Estimates, from a fitted model

For each compound: ML-estimated atomic volume [Å³]; ML-estimated thermal conductivity k [W/(m K)]
VNaAs2O8 [P21/c, no. 14] 12.91, 2.81
EuCs3P2O8 17.72, 2.08
RbMnCl3 [P63/mmc] 26.7, 1.08
Si2SnRu2 15.28, 6.8
NdCsO10Te4 17.66, 0.99
AlH6C2N5I4 18.69, 1.57
CsMnC3O3N3 16.34, 1.99
BaKSO4F 15.74, 1.29
Tm5Ni2Ga4 intermetallic 20.4, 11.5
GdCuAl 19.48, 15.0
Li4SrTe3O12 11.17, 2.28
CuBrLaTa2O7 14.36, 2.35
Bi2Ag3B3O9 13.04, 1.16
Nb2Se3O14 14.17, 3.59
CaKSbS4 27.0, 1.30
bismuth silver tin selenide (Bi0.22AgSn0.78Se2) 24.2, 0.373
EuH2BrO2 13.36, 3.13
GdSr6Sn4 intermetallic 35.5, 0.95
KNd2IrO6 14.21, 2.24
Li2GeRh 13.21, 39.8
FeCl2O6 14.75, 2.88
sodium praseodymium sulfide (NaPrS2) 24.4, 2.54
MnC4O4F 14.47, 3.50
PdTe2Cl 25.2, 1.58